A fitted model's guesses for known or invented materials (not simulated directly)

When tetragonal Nd2Zn18Ge13Pt3 (I4/mcm) is calculated with ML-r2SCAN meta-GGA, the ħω_p is 2.39 eV.